Estimates, from a fitted model

# ML-estimated c-axis lattice constant [Å]; ML-estimated compression modulus [GPa]; ML-estimated melting point [K]; ML-estimated elastic modulus [GPa]
Ca12Ge17B8O58 (P-4), 6.12 110 1600 124
Ca2InAu2 (P4/mbm), 4.666 58 1200 65
Fe1.77Co0.23P (P-62m), 4.089 170 1400 237
HoGe2Ru2 (I4/mmm), 10.04 140 2000 154
Ag6P4Pb3O16 (R3m), 13.02 59 1100 51
Mg2In (P6/mmm), 4.512 42 750 36.7
Mo4.9Re0.1Si3 (I4/mcm), 5.22 250 2400 330
In6HoSe12 (R3c), 16.07 45 1200 44.7
Cu9Sr3Ba2As7 (P-6), 5.33 63 1400 81
Zr0.8Sc0.2O1.9615 (P42/nmc), 8.75 180 2300 206
Zr1.67Nb0.33AlC (P63/mmc), 16.87 140 2300 242
Ta5Pr9O5 (P4/n), 6.33 80 1700 92
HoRu4Al8 (I4/mmm), 7.76 150 1900 216
MnNaK2F6 (I4/mmm), 10.19 47 1100 60
SrBaO (P42/mmc), 13.13 22 1400 21.4
Y0.1Ho0.9Au3Sn7 (R-3c), 14.77 76 900 67